Calculated results with some random noise added

Within approximate hybrid DFT (HSE06), B on N's site next to Mg on B's site in h-BN (P63/mmc) (remark: B_N–Mg_B(+3) may not be converged; B_N(+1) may not be converged) is found to have an Eb (energy cost of separating the pair) for p-type limit, EF = Ev of 7.55 eV.

Within approximate hybrid DFT (HSE06), Si on Ga's site next to interstitial H in zinc-blende GaP (F-43m) is found to have an Eb (energy cost of separating the pair) for (Si(Ga)–H(i))^{2+} from Si(Ga)^{+} + H(i)^{+} of -0.5 eV.

A hydrogen interstitial defect paired with boron incorporated on the magnesium sublattice in magnesium oxide (MgO) was studied in approximate hybrid DFT (HSE06), where its ε(2+/0) − Ev equals 3.55 eV.

Diffusion of nickel-site magnesium via nickel vacancies in orthorhombic NiSi (Pnma, orthorhombic) was studied in approximate DFT (r2SCAN) (remark: 2 of the search's elastic bands or relaxations gave no result, which could hide a lower path), where its migration energy along [0 1 0] equals 2.36 eV.

Within approximate hybrid DFT (HSE06), a hydrogen interstitial defect paired with titanium incorporated on the aluminum sublattice in aluminum nitride (AlN) is found to have an Eb (energy cost of separating the pair) for (Ti(Al)–H(i))^{2-} from Ti(Al)^{-} + H(i)^{-} of -0.06 eV.

Scandium incorporated on the hafnium sublattice paired with fluorine incorporated on the oxygen sublattice in monoclinic hafnium zirconium oxide (HfZrO4) (Pc, monoclinic) (ordered mixed crystal) was studied in approximate hybrid DFT (HSE06), where its Eb (energy cost of separating the pair) for (F(O)–Sc(Hf))^{+} from F(O)^{+} + Sc(Hf)^{0} equals 0.28 eV.

Within approximate hybrid DFT (HSE06), zirconium incorporated on the aluminum sublattice paired with calcium incorporated on the aluminum sublattice in α-Al2O3 is found to have an Eb (energy cost of separating the pair) for (Ca(Al)–Zr(Al))^{2+} from Ca(Al)^{+} + Zr(Al)^{+} of 0.1 eV.

Phosphorus incorporated on the silicon sublattice paired with carbon incorporated on the silicon sublattice in α-quartz SiO2 was studied in approximate hybrid DFT (HSE06) (remark: the host may rearrange around C_Si–P_Si(-1)), where its Eb (energy cost of separating the pair) for (C(Si)–P(Si))^{-} from C(Si)^{0} + P(Si)^{-} equals 0.91 eV.

Li on Zn's site next to Na on Zn's site in wurtzite ZnO (P63mc) was studied in approximate hybrid DFT (HSE06) (remark: a level of Li_Zn–Na_Zn(0) may be missing; at or just beyond a band edge in HSE06), where its ε(0/−) − Ev equals -0.38 eV.

Within approximate hybrid DFT (HSE06), germanium incorporated on the lanthanum sublattice paired with fluorine incorporated on the oxygen sublattice in hexagonal La2O3 (P-3m1, trigonal) (remark: the host may rearrange around F_O–Ge_La(-2)) is found to have an ε(2−/4−) − Ev of 4.7 eV.

Interstitial manganese diffusion in Ge (2+ charge state, unpaired electrons: 5) was studied in approximate DFT (r2SCAN), where its ΔEm for 3D migration equals 0.54 eV.

A hydrogen interstitial defect paired with calcium incorporated on the zirconium sublattice in monoclinic ZrO2 was studied in approximate hybrid DFT (HSE06), where its ε(−/3−) − Ev equals 4.36 eV.

A lithium interstitial defect paired with beryllium incorporated on the gallium sublattice in monoclinic Ga2O3 was studied in approximate hybrid DFT (HSE06), where its Eb (energy cost of separating the pair) for n-type limit, EF = Ec equals 1.18 eV.

Titanium incorporated on the silicon sublattice paired with germanium incorporated on the silicon sublattice in β-Si3N4 (P63/m, hexagonal) was studied in approximate hybrid DFT (HSE06) (remark: Ge_Si–Ti_Si(-3) has rearranged away from the named sites; some electrons of Ge_Si–Ti_Si(-3) may be the host's own), where its Eb (energy cost of separating the pair) for n-type limit, EF = Ec equals -1 eV.

Niobium incorporated on the molybdenum sublattice paired with chlorine incorporated on the sulfur sublattice in 2H-MoS2 (P63/mmc, hexagonal) was studied in approximate hybrid DFT (HSE06), where its Eb (energy cost of separating the pair) for EF = Ev + Eg/2 equals 1.11 eV.

Within approximate hybrid DFT (HSE06), a carbon monovacancy paired with arsenic incorporated on the silicon sublattice in 4H-SiC is found to have an ε(3+/2+) − Ev of 0.94 eV.

Within approximate hybrid DFT (HSE06), substitutional phosphorus paired with substitutional magnesium in cubic diamond (C) is found to have an ε(0/−) − Ev of 2.54 eV.

Within approximate hybrid DFT (HSE06), a hydrogen interstitial defect paired with a silicon monovacancy in sinoite (Si2N2O) (remark: the host may rearrange around v_Si–H_i(+1); the host may rearrange around v_Si–H_i(-1)) is found to have an ε(+/−) − Ev of 1.94 eV.

Within approximate hybrid DFT (HSE06), Mo on W's site next to a vacancy of W in 2H-WSe2 (P63/mmc) is found to have an ε(−/2−) − Ev of 0.93 eV.

Within approximate hybrid DFT (HSE06), substitutional arsenic paired with substitutional arsenic in Si is found to have an Eb (energy cost of separating the pair) for (As(Si)–As(Si))^{2+} from As(Si)^{+} + As(Si)^{+} of -0.61 eV.

Tantalum incorporated on the hafnium sublattice paired with carbon incorporated on the oxygen sublattice in m-HfO2 was studied in approximate hybrid DFT (HSE06), where its Eb (energy cost of separating the pair) for (C(O)–Ta(Hf))^{2-} from C(O)^{2-} + Ta(Hf)^{0} equals 0.04 eV.

A vacancy of O next to a vacancy of Y in cubic Y2O3 (Ia-3) was studied in approximate hybrid DFT (HSE06), where its Eb (energy cost of separating the pair) for (V(O)–V(Y))^{3-} from V(O)^{0} + V(Y)^{3-} equals 0.17 eV.

Interstitial molybdenum diffusion in zinc selenide (ZnSe) (1+ charge state, unpaired electrons: 1) was studied in approximate DFT (r2SCAN) (remark: The search reached its limit of time before it had tried every likely hop, so a lower path is likelier than usual; If the spin changes on the way, to 3 unpaired electrons, the barrier in r2SCAN could be as low as 0.98 eV; If the spin changes on the way, to 5 unpaired electrons, the barrier in r2SCAN could be as low as 0.67 eV), where its ΔEm for 3D migration equals 1.57 eV.

Within approximate hybrid DFT (HSE06), diffusion of titanium-site indium via titanium vacancies in anatase TiO2 (I41/amd, tetragonal) (5- charge state) (remark: The guest and the vacancy have formal charges of one sign, so they may repel, and be kept together only by the definition) is found to have a migration energy along [0 1 0] of 2.44 eV.

Within approximate hybrid DFT (HSE06), an oxygen monovacancy paired with a gallium monovacancy in monoclinic indium gallium zinc oxide (InGaZnO4) (P2/m, monoclinic) (ordered mixed crystal) (remark: the host may rearrange around v_Ga–v_O(+2); a lower state of v_Ga–v_O(+2) may be missing; the host may rearrange around v_Ga(0); v_Ga can rearrange into a lower defect) is found to have an Eb (energy cost of separating the pair) for p-type limit, EF = Ev of 1.42 eV.

Scandium incorporated on the gallium sublattice paired with phosphorus incorporated on the nitrogen sublattice in gallium nitride (GaN) was studied in approximate hybrid DFT (HSE06), where its Eb (energy cost of separating the pair) for neutral defects equals 0.06 eV.

Within approximate DFT (r2SCAN), Ni migration by the interstitial mechanism in HfSiO4 (I41/amd) (zircon-type, charge +2, unpaired electrons: 2) is found to have a migration energy along [0 0 1] of 1.05 eV.

Si on Sc's site next to Zr on Sc's site in cubic Sc2O3 (Ia-3) was studied in approximate hybrid DFT (HSE06), where its ε(−/2−) − Ev equals 5.44 eV.

Diffusion of nitrogen-site phosphorus via nitrogen vacancies in WC-type TaN (P-6m2, hexagonal) was studied in approximate DFT (r2SCAN), where its (0 0 1) in-plane migration barrier equals 5.12 eV.

Interstitial bromine diffusion in rhombohedral LiTaO3 (R3c, rhombohedral) (1+ charge state) was studied in approximate hybrid DFT (HSE06), where its migration energy along [1 2 -1] equals 0.83 eV.

Within approximate hybrid DFT (HSE06), a hydrogen interstitial defect paired with carbon incorporated on the arsenic sublattice in CuAu-type InGaAs2 (ordered mixed crystal) is found to have an Eb (energy cost of separating the pair) for neutral defects of 2.03 eV.

A beryllium monovacancy paired with a beryllium monovacancy in wurtzite BeO was studied in approximate hybrid DFT (HSE06) (remark: v_Be–v_Be can rearrange into a lower defect), where its Eb (energy cost of separating the pair) for neutral defects equals 0.25 eV.